Surrogate-model predictions

{"formula": "Ir(100) grown on NiS(02-21)", "xc": "ML-predicted r2SCAN+rVV10", "work of separation [J/m²]": 3.21}